{"compound": "Ho2Te3", "space_group": "Fddd", "method": "ML-r²SCAN+rVV10", "remark": "4f levels left out", "estimated energy band gap [eV]": 0.8}
{"compound": "Fe4ZnAs3", "space_group": "No. 146", "method": "ML-r2SCAN", "estimated energy band gap [eV]": 0.0}
{"compound": "BaAuZn11", "space_group": "C2/m", "method": "ML-r2SCAN", "estimated energy band gap [eV]": 0.0}
{"compound": "Mn4Al3Si", "space_group": "No. 12", "method": "ML-r2SCAN", "estimated energy band gap [eV]": 0.0}
{"compound": "SnTaTe6", "space_group": "No. 12", "method": "ML-r²SCAN+rVV10", "estimated energy band gap [eV]": 0.0}
{"compound": "HoCr2B6", "space_group": "Immm", "method": "ML-r2SCAN", "remark": "4f levels left out", "estimated energy band gap [eV]": 0.0}
{"compound": "C6H6ClNO2S", "space_group": "No. 9", "method": "ML-r²SCAN+rVV10", "estimated energy band gap [eV]": 4.1}
{"compound": "ordered ScSe0.5S0.5", "space_group": "No. 166", "method": "ML-r²SCAN+rVV10", "estimated energy band gap [eV]": 0.0}
{"compound": "VPt9Au2", "space_group": "No. 123", "method": "ML-r2SCAN", "estimated energy band gap [eV]": 0.0}
{"compound": "Sc2Nb3Ge4", "space_group": "No. 14", "method": "ML-r2SCAN", "estimated energy band gap [eV]": 0.0}
{"compound": "Sc2GaTaOs4", "space_group": "P-43m", "method": "ML-r2SCAN", "estimated energy band gap [eV]": 0.0}
{"compound": "LaHf5In2", "space_group": "No. 71", "method": "ML-r2SCAN", "estimated energy band gap [eV]": 0.0}